Rough figures, taken from calculations and perturbed at random.

The short answer is that the approximate r2SCAN with HSE06 band edges p-type Schottky barrier for LaSn3 on Ge(111) (remark: this method failed its lab check) is about 0.0 eV.
The p-type Schottky barrier obtained with approximate r2SCAN+rVV10 with HSE06 band edges for monolayer WSSe (S side down) on Mg(0001) (remark: this method failed a lab check: a barrier's change between two contacts, against spectra) is 1.85 eV.
Turning to R32 Ni3Se2(01-12) on R-3m B(11-20) (remark: this method failed a lab check: a barrier's change between two metals on one substrate), the approximate r2SCAN+rVV10 with HSE06 band edges p-type Schottky barrier amounts to about -0.14 eV.
[approximate r2SCAN+rVV10 with HSE06 band edges] The p-type Schottky barrier for Ti2AlN(0001) [P6_3/mmc]/TlBiTe2(0001) [R-3m] (remark: this method failed a lab check: a barrier's change between two metals on one substrate) is 0.68 eV.
For the p-type Schottky barrier of a PtIn2/ZnO(0001) Schottky junction (remark: this method failed its lab check), approximate r2SCAN with HSE06 band edges yields about 3.3 eV.
Turning to a VPt2/Si(111) Schottky junction (remark: this method failed its lab check), the approximate r2SCAN with HSE06 band edges p-type Schottky barrier amounts to about 0.32 eV.
Property: p-type Schottky barrier; system: monolayer MoSe2 on Mo(111) (remark: this method failed a lab check: a barrier's change between two contacts, against spectra); approximate r2SCAN+rVV10 with HSE06 band edges value: 1.18 eV.
Within the approximate r2SCAN with HSE06 band edges approximation, the p-type Schottky barrier for a VNi2Ga/ZnS(001) Schottky junction (remark: this method failed its lab check) takes the value 1.93 eV.
Applied to monolayer BiOBr on Pb(110) (remark: this method failed a lab check: a barrier's change between two contacts, against spectra), approximate r2SCAN+rVV10 with HSE06 band edges gives the p-type Schottky barrier as 3.88 eV.
What does approximate r2SCAN+rVV10 with HSE06 band edges give for the p-type Schottky barrier of Fm-3m TiN(100) on I-4 BPO4(100) (remark: this method failed a lab check: a barrier's change between two metals on one substrate)? about 5.46 eV.
For LaNi2(110) [Fd-3m]/BaAu2P4(001) [Fddd] (remark: this method failed a lab check: a barrier's change between two metals on one substrate), the approximate r2SCAN+rVV10 with HSE06 band edges p-type Schottky barrier is 0.15 eV.
